Calculated results with some random noise added

Compound  Space group  Case  Functional  Remark  Result
beta-Ga2O3  C2/m  Sn on Ga's site next to a vacancy of O  approximate HSE  Sn_Ga–v_O(+3) has rearranged away from the named sites  pair binding energy (positive if bound) for (Sn<sub>Ga</sub>-V<sub>O</sub>)<sup>3+</sup> from Sn<sub>Ga</sub><sup>+</sup> + V<sub>O</sub><sup>2+</sup> -0.89 eV
wurtzite AlN  -  substitutional Y on the Al site adjacent to substitutional Ge on the Al site  approximate HSE  the host may rearrange around Ge_Al–Y_Al(-2); some electrons of Ge_Al–Y_Al(-2) may be the host's own; a lower state of Ge_Al–Y_Al(-2) may be missing  pair binding energy (positive if bound) for (Ge<sub>Al</sub>-Y<sub>Al</sub>)<sup>2-</sup> from Ge<sub>Al</sub><sup>-</sup> + Y<sub>Al</sub><sup>0</sup> + e⁻ 0.77 eV
monoclinic HfO<sub>4</sub>Zr  #7  substitutional Y on the Hf site adjacent to substitutional Sr on the Hf site, alloy in an ordered configuration  approximate HSE  -  pair binding energy (positive if bound) for (Sr<sub>Hf</sub>-Y<sub>Hf</sub>)<sup>-</sup> from Sr<sub>Hf</sub><sup>0</sup> + Y<sub>Hf</sub><sup>-</sup> 0.12 eV
CuAu-I ordered InGaAs2  P-4m2  Sn on In's site next to a vacancy of Ga, an ordered alloy  approximate HSE  Sn_In–v_Ga can rearrange into a lower defect  (-/2-) charge transition level above the VBM 0.33 eV
wurtzite OZn  #186  O-site vacancy adjacent to substitutional Sn on the Zn site  approximate HSE  Sn_Zn–v_O(+4) may not be converged  (4+/2+) charge transition level above the VBM -0.22 eV
zinc-blende AsGa  #216  Ga-site vacancy adjacent to substitutional Mg on the Ga site  approximate HSE  Mg_Ga–v_Ga(0) can rearrange into a lower defect; the host may rearrange around Mg_Ga–v_Ga(0); Mg_Ga–v_Ga can rearrange into a lower defect; v_Ga can rearrange into a lower defect  pair binding energy (positive if bound) for p-type limit, E<sub>F</sub> = E<sub>v</sub> 1.14 eV
molybdenite (MoS<sub>2</sub>)  #194  S-site vacancy adjacent to substitutional F on the S site  approximate HSE  at or just beyond a band edge in HSE06  (-/2-) charge transition level above the VBM 1.38 eV
fluorite-type CaF<sub>2</sub>  -  interstitial Al diffusion, q = +3  approximate HSE  2 of the search's elastic bands or relaxations gave no result, which could hide a lower path  E<sub>m</sub> (3D) 1.76 eV
β-N<sub>4</sub>Si<sub>3</sub>  #176  substitutional Ti on the Si site adjacent to substitutional Ge on the Si site  approximate HSE  -  pair binding energy (positive if bound) for (Ge<sub>Si</sub>-Ti<sub>Si</sub>)<sup>0</sup> from Ge<sub>Si</sub><sup>0</sup> + Ti<sub>Si</sub><sup>0</sup> -0.03 eV
TiO2  I41/amd  K migration by the interstitial mechanism, anatase, charge +1  approximate HSE  -  E<sub>m</sub> (3D) 1.04 eV
cubic O<sub>3</sub>Sc<sub>2</sub>  -  Sc-site vacancy adjacent to substitutional N on the O site  approximate HSE  -  pair binding energy (positive if bound) for (N<sub>O</sub>-V<sub>Sc</sub>)<sup>2+</sup> from N<sub>O</sub><sup>2+</sup> + V<sub>Sc</sub><sup>0</sup> 5.58 eV
monoclinic ZrO2  P21/c  Al on Zr's site next to Mg on Zr's site  approximate HSE  the host may rearrange around Al_Zr–Mg_Zr(0)  pair binding energy (positive if bound) for neutral pair from neutral constituents 1.23 eV